Rough figures, taken from calculations and perturbed at random

At the approximate HSE06 level, C incorporated on the Al sublattice next to Si incorporated on the Al sublattice in alpha-aluminum(III) oxide (R-3c, #167) shows a binding energy (positive if they attract) (Fermi level at the valence band's top) of -0.16 eV.
According to approximate HSE06, Sc incorporated on the Hf sublattice next to Ta incorporated on the Hf sublattice in monoclinic hafnium(IV) oxide has a binding energy (positive if they attract) (Fermi level at the conduction band's bottom) of -0.02 eV.
According to approximate HSE06, La incorporated on the Sr sublattice next to a Sr vacancy in tetragonal strontium titanium trioxide (I4/mcm, #140) (remark: sensitive to the host's soft mode; the perfect host can distort, which the reference lacks; the host may rearrange around v_Sr(0)) has a binding energy (positive if they attract) (between neutral defects) of 2.29 eV.
According to approximate HSE06, an In vacancy next to a P vacancy in indium monophosphide (InP) (remark: v_In can rearrange into a lower defect) has a binding energy (positive if they attract) (Fermi level at mid-gap) of 2.59 eV.
At the approximate HSE06 level, O incorporated on the As sublattice next to a Ga vacancy in gallium monoarsenide (GaAs) (remark: v_Ga can rearrange into a lower defect) shows a binding energy (positive if they attract) (between neutral defects) of 2.07 eV.
At the approximate HSE06 level, an O vacancy next to an O vacancy in α-quartz germanium(IV) oxide (P3121, #152) shows a binding energy (positive if they attract) (v_O(0) + v_O(0) → v_O–v_O(0)) of -0.17 eV.
At the approximate HSE06 level, an O vacancy next to an O vacancy in indium gallium zinc oxide (InGaZnO4) (P2/m, #10) (an ordered alloy) (remark: v_O–v_O(+4) may not be converged) shows a binding energy (positive if they attract) (Fermi level at the valence band's top) of -0.34 eV.
According to approximate HSE06, a vacancy of C next to a vacancy of Si in 3C-SiC (F-43m) (remark: v_Si can rearrange into a lower defect) has a binding energy (positive if they attract) (v_C(0) + v_Si(-1) → v_C–v_Si(-1)) of 3.75 eV.
At the approximate HSE06 level, La incorporated on the Zr sublattice next to P incorporated on the Si sublattice in zircon-type ZrSiO4 shows a binding energy (positive if they attract) (between neutral defects) of 6.22 eV.
According to approximate HSE06, F incorporated on the O sublattice next to an O vacancy in magnesium monoxide (MgO) has a binding energy (positive if they attract) (Fermi level at the valence band's top) of -0.57 eV.
At the approximate HSE06 level, N incorporated on the O sublattice next to H in an interstitial position in cubic diindium trioxide (remark: N_O–H_i(+4) may not be converged) shows a binding energy (positive if they attract) (N_O(+3) + H_i(+1) → N_O–H_i(+4)) of -0.54 eV.
According to approximate HSE06, a substitutional Ge atom next to C in an interstitial position in elemental silicon (Si) has a binding energy (positive if they attract) (Ge_Si(0) + C_i(+1) → Ge_Si–C_i(+1)) of 0.39 eV.